crystal & space group & case & functional & result \\
\hline
monoclinic LaFe$_6$Si$_2$TlSb$_{24}$ & C2/c & temperature: 300 & ML-r²SCAN & r2SCAN-BTE orientationally averaged lattice thermal conductivity at 300 K in the isotopically pure limit 1.6 W/(m·K) \\
tetragonal tin gallium tantalum oxide (SnGaTaO$_6$) & P4$_2$nm & absolute temperature 300 K & ML-r²SCAN+U & lattice thermal conductivity κ$_l$ in the absence of isotopic disorder 13 W/(m·K) \\
monoclinic BaTa$_2$Se$_2$S$_2$ & P2$_1$ & - & ML-r²SCAN+rVV10 & r2SCAN-BTE orientationally averaged lattice thermal conductivity at 300 K in the isotopically pure limit 4 W/(m·K) \\
trigonal thallium niobium oxide (TlNbO$_3$) & P$\bar{3}$1m & - & ML-r²SCAN & r2SCAN-BTE orientationally averaged lattice thermal conductivity at 300 K in the isotopically pure limit 1.6 W/(m·K) \\
Ba3Na2LiCl9 & P-1 & temperature: 300 & ML-r²SCAN & r2SCAN-BTE orientationally averaged lattice thermal conductivity at 300 K in the isotopically pure limit 0.5 W/(m·K) \\
triclinic Rb$_2$V(PO$_4$)$_2$ & P$\bar{1}$ & absolute temperature 300 K & ML-r²SCAN+U & lattice thermal conductivity κ$_l$ in the absence of isotopic disorder 1.3 W/(m·K) \\
rhombohedral SmSeI & R$\bar{3}$m & absolute temperature 300 K & ML-r²SCAN+rVV10 & lattice thermal conductivity κ$_l$ in the absence of isotopic disorder 2.2 W/(m·K) \\
rhombohedral cesium sodium rhenium nitride (Cs$_3$NaRe$_2$N$_6$) & R3m & - & ML-r²SCAN & r2SCAN-BTE orientationally averaged lattice thermal conductivity at 300 K in the isotopically pure limit 1.2 W/(m·K) \\